Properties predicted by machine learning for real and hypothetical materials (not first-principles results).

According to ML-r2SCAN, GaKMg6S2Se6 in P4/mmm, no. 123 has a high-frequency dielectric constant ε_∞ (r2SCAN) of 5.2.
According to ML-r2SCAN with HSE06's shift, melt-quenched amorphous Hf0.43Zr0.42Mg0.15O1.85 (remark: a learned potential made the glass; this method failed a lab check) has an estimated Tauc optical gap of 5.3 eV.
At the ML-r2SCAN with HSE06's shift level, amorphous Zr67Fe33 oxide (remark: a learned potential made the glass; this method failed a lab check) shows an estimated Tauc optical gap of 4.3 eV.
At the ML-r2SCAN+rVV10 level, AgGaSe4Zn2 in Cm, no. 8 shows a mean κ_lat at 300 K with no phonon–isotope scattering (r2SCAN phonon BTE) of 1.7 W/m·K.
At the ML-r2SCAN level, AsBeGeP in I212121, no. 24 (300 K) shows an isotopically pure lattice thermal conductivity of 52 W/m·K.
According to ML-r2SCAN+rVV10 with HSE06 band edges, Pnma BaSi2O5(100) on R-3c Al2O3(0001) has a valence band step from the substrate to the film of -0.7 eV.
At the ML-r2SCAN level, BSc in I-4m2, no. 119 shows a ΔE_f of -0.5 eV atom⁻¹.
At the ML-HSE06+SOC level, the interface of In0.25Al0.75As with InP, pseudomorphic on Al0.5625Ga0.4375Sb(001) (remark: this method failed a lab check) shows a valence band step from the second layer to the first layer of 0.1 eV.
At the ML-r2SCAN+rVV10 level, melt-quenched amorphous aluminum phosphorus oxynitride (P/(Al+P) = 0.18, N/(N+O) = 0.16) (remark: a learned potential made the glass) shows a modulus of elasticity of 151 GPa.
According to ML-HSE06+SOC, the interface of AlAs0.75P0.25 with Zn0.5625Mg0.4375S0.75Te0.25, pseudomorphic on InP(001) (remark: this method failed a lab check) has a conduction band step from the first layer to the second layer of 0.2 eV.
According to ML-HSE06, RuSi64 in P-43m, no. 215 has an estimated electronic band gap of 0.9 eV.
At the ML-DD-RSH-CAM level, a vacancy on the oxygen sublattice in CdMg4O5 in C2/m, no. 12 (remark: further charges may be stable) shows a (+/0) charge transition level above the VBM of 3.9 eV.
At the ML-PBEsol+U level, Ba3O9Tb4 in P21/c, no. 14 shows a total (electronic + ionic) dielectric constant of 26.
According to ML-r2SCAN+rVV10, the MoB(110)–Tl(0001) interface (remark: this method failed a lab check) has a reversible work per unit area to separate the interface into two free surfaces of 1.5 J/m².
At the ML-HSE06 level, amorphous Ga24As13S63 (remark: a learned potential made the glass) shows an estimated E_g (without band tails) of 2.6 eV.
At the ML-r2SCAN level, the (100) surface of Y2CuGe3 in Pnma shows an electron work function of 4.0 eV.
At the ML-r2SCAN+rVV10 level, BiLa3O7 in Cmcm, no. 63 shows an estimated electronic band gap of 1.9 eV.
At the ML-r2SCAN with HSE06 band edges level, interstitial Cl in MnAlCl4 in P-42c (remark: further charges may be stable) shows a (0/-) charge transition level above the VBM of 1.2 eV.
At the ML-r2SCAN and r2SCAN+rVV10 level, Ni2RbTe2Ti in P21, no. 4 shows an electronic dielectric constant of 13.
At the ML-evGW0 level, LuZrTaO6 in P42nm shows an estimated electronic band gap of 6.0 eV.
According to ML-r2SCAN+rVV10, amorphous Cr82Al18 oxide (remark: a learned potential made the glass) has a per-atom formation energy of -2.2 eV atom⁻¹.
According to ML-r2SCAN+rVV10, Ag3FrK2P2 in R-3m, no. 166 has an estimated electronic band gap of 1.4 eV.
At the ML-r2SCAN level, the (31-1) face of NiO in C2/c, no. 15 shows a valence band maximum below the vacuum level of 4.8 eV.
At the ML-r2SCAN+rVV10 with HSE06 band edges level, the sulfur self-interstitial in Cs4S5W in P213, no. 198 (defect formation energy minimized over growth conditions) (remark: further charges may be stable) shows a defect formation energy at mid-gap of 0.7 eV.
According to ML-r2SCAN, NaSr3Cl4O8 in P21/m (remark: without LO-TO splitting) has a top zone-centre optical mode of 944 cm-1.
At the ML-r2SCAN with HSE06 band edges level, Te on Cu's site in CuAlTe2 in P21/c (in the growth that favours it most) (remark: further charges may be stable) shows a defect formation energy at mid-gap of 1.7 eV.
At the ML-r2SCAN+rVV10 level, the Al-terminated Nb2AlC(0001)–Pd(111) interface (remark: this method failed a lab check) shows a reversible work per unit area to separate the interface into two free surfaces of 4.8 J/m².
According to ML-r2SCAN with HSE06's shift, melt-quenched amorphous Ti0.51Si0.28La0.21O1.89 (remark: a learned potential made the glass; this method failed a lab check) has an estimated Tauc optical gap of 4.4 eV.
According to ML-r2SCAN+rVV10 with HSE06 band edges, I4/mmm PbF4(001) on F-43m BAs(110) has a valence band step from the substrate to the film of -3.2 eV.
According to ML-DD-r2SCANH with spin-orbit coupling, Co3InS2Sn in R-3m, no. 166 has an estimated electronic band gap of 0.4 eV.
At the ML-r2SCAN+rVV10 level, Cl2PdS in P-1, no. 2 (300 K) shows an isotopically pure lattice thermal conductivity of 4 W/m·K.
At the ML-r2SCAN+rVV10 level, the OsO2(110)–Ti(0001) interface (remark: this method failed a lab check) shows a reversible work per unit area to separate the interface into two free surfaces of 5.9 J/m².